Approximate values: calculated results with some random noise added.

With approximate DFT-HSE06, the complex binding energy (neutral pair from neutral constituents, energy released on pairing) for hafnium-site silicon neighboring zirconium-site lanthanum (Si_{Hf}–La_{Zr}) in Hf1 O4 Zr1 (Pc, no. 7, modeled as an ordered alloy) is about 0.86 eV.
The approximate DFT-HSE06 data give the complex binding energy (n-type limit, E_F = E_c, energy released on pairing) for Ti on Hf's site next to a vacancy of O in HfSiO4 (I41/amd) (remark: some electrons of Ti_Hf–v_O(-3) may be the host's own; some electrons of v_O(-3) may be the host's own) as -1.3 eV.
Note that the approximate DFT-HSE06 complex binding energy ((Re_{W}–Hᵢ)⁰ from Re_{W}⁰ + Hᵢ⁰, energy released on pairing) for the hydrogen interstitial neighboring tungsten-site rhenium (Hᵢ–Re_{W}) in 2H-WSe₂ (remark: the donor level of Re_W is probably too deep) is about 0.8 eV.
With approximate r²SCAN+rVV10 with HSE06 band edges, the valence band offset E_v(bottom layer) − E_v(top layer) for 1L-GeS/1L-MoS₂ (remark: this method failed a lab check: barrier for holes) is about -1.07 eV.
We report the approximate r²SCAN (Ansatz, on VASP's structure) energy of segregation from the bulk for substitutional As on Si site 2 (2 Ge and 2 Si neighbors) in layer 3 of the a-Ti₀.₅₀(Si,Ge)0.50/Si₀.₅Ge₀.₅ interface (sample 12) as -0.6 eV.
The predicted φ_Bn for the interface between Ti₃Rh₅ and ZnO(000-1) (remark: this method failed its lab check), using approximate r²SCAN with HSE06 band edges, is 0.91 eV.
Approximate DFT-HSE06 complex binding energy (n-type limit, E_F = E_c, energy released on pairing) for the hydrogen interstitial neighboring the hydrogen interstitial (Hᵢ–Hᵢ) in zinc-blende GaP: about 0.3 eV.
Within approximate DFT-HSE06, the metastable (-/2-) thermodynamic transition level below the conduction band edge for the nitrogen self-interstitial neighboring aluminum-site yttrium (Nᵢ–Y_{Al}) in wurtzite AlN (P6₃mc, no. 186) comes to about 0.37 eV.
Approximate DFT-r2SCAN | Naᵢ diffusion in orthorhombic YF₃ (Pnma, no. 62, q = +1) | migration barrier E_m in the [0 1 0] direction | 1.75 eV
Checked the approximate DFT-r2SCAN GB segregation free energy for Au solute in Ru at 900 K and got about -0.4 eV.
Result for diffusion of the Sc_{Ti}-V_{Ti} complex in anatase TiO₂ (I4₁/amd, no. 141, q = -5) (remark: The guest and the vacancy have formal charges of one sign, so they may repel, and be kept together only by the definition), approximate DFT-HSE06 level, highest transition state energy for dopant hopping: 2.43 eV.
We consider an InAlAs (In content 6.25%)/GaAs heterostructure, pseudomorphic on GaAs(001), for which the approximate HSE06+SOC valence band offset E_v(first layer) − E_v(second layer) is -0.35 eV.
System: zirconium-site niobium neighboring oxygen-site chlorine (Nb_{Zr}–Cl_{O}) in baddeleyite (ZrO₂); functional: approximate DFT-HSE06; donor ionization energy (+/0): 1.83 eV.
Checked the approximate PBE0 (2+/+) thermodynamic transition level above the valence band edge for a silicon–oxygen divacancy (V_{Si}–V_{O}) in O4 Si1 Zr1 (I4₁/amd, no. 141) (remark: v_O–v_Si(+2) can rearrange into a lower defect; the host may rearrange around v_O–v_Si(+2); the host may rearrange around v_O–v_Si(+1); v_O–v_Si can rearrange into a lower defect) and got 1.56 eV.
Our approximate LDA (VASP, on a learned potential's structure) estimate of the mean segregation energy ΔE_seg per point defect for a Σ13(510) grain boundary in Mo with S at interstitial sites 1 and 2 is about -2.09 eV.
Density functional theory with approximate DFT-r2SCAN puts the valence band offset E_v(InAs) − E_v(GaSb) for the InAs/GaSb(001) heterojunction at -0.51 eV.
